compound, space group, system, theory, remark, charge-state transition level (0/+) referenced to the VBM [eV]
BaBi2O4, C2/c, Pb atom occupying a Bi lattice site, ML-HSE06, further charges may be stable, 0.93
Ca2O7SbV, I4cm, vanadium antisite on the Ca site, ML-HSE06, further charges may be stable, 2.75
Ag2InGaTe4, I-4, Sn on In's site, ML-HSE06, further charges may be stable, 0.89
HPaTe2, R3m, Pa antisite on the Te site, ML-DD-RSH-CAM, further charges may be stable, 0.99